Predictions of a model fitted to DFT for real and hypothetical materials (not calculations).

ML-r2SCAN with spin–orbit coupling predicts that Sn₁₀H₂₃BiO₄ (P1̄, #2) has a conduction spin splitting of 0.0 meV.
ML-r2SCAN with spin–orbit coupling predicts that Zn₃NaCsO₄ (Cm, #8) has a conduction spin splitting of 0.0 meV.
ML-r2SCAN with spin–orbit coupling predicts that AlLi₄Na₃P₄O₁₅ (C2, #5) has a conduction spin splitting of 0.0 meV.
ML-r2SCAN with spin–orbit coupling gives antiperovskite K₃OBr a conduction spin splitting of 0.0 meV.
ML-r2SCAN with spin–orbit coupling gives BiSr₂F (Cmce, #64) a conduction spin splitting of 0.0 meV.
ML-r2SCAN with spin–orbit coupling gives PaBr4Cl (I4/m) a conduction spin splitting of 0.0 meV.
ML-r2SCAN with spin–orbit coupling gives CsTaP₂O₈ (C2/m, #12) a conduction spin splitting of 0.0 meV.
ML-r2SCAN with spin–orbit coupling gives C14H10BrNS (P-1) a conduction spin splitting of 0.0 meV.
ML-r2SCAN with spin–orbit coupling gives P₁₀H₁₀Cl₆N₂O₂U (P1̄, #2) a conduction spin splitting of 0.0 meV.
ML-r2SCAN with spin–orbit coupling gives NbLaSe₄ (C2/c, #15) a conduction spin splitting of 0.0 meV.
ML-r2SCAN with spin–orbit coupling gives Bi₈Mg₆Sr₃BaK₂ (P1̄, #2) a conduction spin splitting of 0.0 meV.
ML-r2SCAN with spin–orbit coupling gives Ti15GeO32 (P-4m2) a conduction spin splitting of 0.0 meV.
ML-r2SCAN with spin–orbit coupling predicts that SnAg₂SrF₈ (P2/m, #10) has a conduction spin splitting of 0.0 meV.
ML-r2SCAN with spin–orbit coupling gives Na2HgSnCl6 (R3) a conduction spin splitting of 3.0 meV.
ML-r2SCAN with spin–orbit coupling predicts that H₃₃C₂₅Br₈NO₇ (Pba2, #32) has a conduction spin splitting of 0.1 meV.
ML-r2SCAN with spin–orbit coupling gives LiLuSiO₄ (lithium lutetium silicate) (P2₁/c, #14) a conduction spin splitting of 0.0 meV.
ML-r2SCAN with spin–orbit coupling gives NiZn₂Ca₂Te₃O₁₄ (C2/c, #15) a conduction spin splitting of 0.0 meV.
ML-r2SCAN with spin–orbit coupling predicts that C₁₁I₁₀AuCl₄N (P1̄, #2) has a conduction spin splitting of 0.0 meV.
ML-r2SCAN with spin–orbit coupling predicts that ScTlF₄ (C2/c, #15) has a conduction spin splitting of 0.0 meV.
ML-r2SCAN with spin–orbit coupling predicts that CsYZn2Cl8 (R-3) has a conduction spin splitting of 0.0 meV.
ML-r2SCAN with spin–orbit coupling predicts that Rb₂GeAs₂ (Ibam, #72) has a conduction spin splitting of 0.0 meV.
ML-r2SCAN with spin–orbit coupling gives Ag2P8Se3Br2 (Pbcm) a conduction spin splitting of 0.0 meV.
ML-r2SCAN with spin–orbit coupling predicts that CaPbF₆ (calcium hexafluoroplumbate) (R3̄, #148) has a conduction spin splitting of 0.0 meV.
ML-r2SCAN with spin–orbit coupling predicts that CaGa₂H₆Au (P4/mbm, #127) has a conduction spin splitting of 0.0 meV.
ML-r2SCAN with spin–orbit coupling predicts that BiRbCl₄ (P2/c, #13) has a conduction spin splitting of 0.0 meV.
ML-r2SCAN with spin–orbit coupling predicts that BiBa₂F₇ (C2/c, #15) has a conduction spin splitting of 0.0 meV.
ML-r2SCAN with spin–orbit coupling gives RbAsO3 (Cm) a conduction spin splitting of 0.0 meV.
ML-r2SCAN with spin–orbit coupling predicts that SrGa₂O₇B₂ (R32, #155) has a conduction spin splitting of 0.0 meV.
ML-r2SCAN with spin–orbit coupling gives Li₂GeP₂ (Ibam, #72) a conduction spin splitting of 0.0 meV.
ML-r2SCAN with spin–orbit coupling gives C₁₆H₁₄BrNO₃Mg (P1, #1) a conduction spin splitting of 0.0 meV.
ML-r2SCAN with spin–orbit coupling gives LaCaO₂I (P2₁/m, #11) a conduction spin splitting of 0.0 meV.
ML-r2SCAN with spin–orbit coupling gives LiSnAsSe4 (Imma) a conduction spin splitting of 0.0 meV.